Machine-learning estimates for real and hypothetical materials (not calculations).

With ML-r2SCAN with hybrid band edges, we obtain for the ZrxHf1−xO2 (x = 0.7)/Si interface (remark: a learned potential made the glass; this method failed a lab check) a CBO (Zr0.7Hf0.3O2 − Si) of 1.17 eV.

Calculations on the SixZr1−xO2 (x = 0.6)/InGaSb2 interface with ML-r2SCAN with hybrid band edges (remark: a learned potential made the glass; this method failed a lab check) yield a CBO (Si0.6Zr0.4O2 − InGaSb2) of 3.55 eV.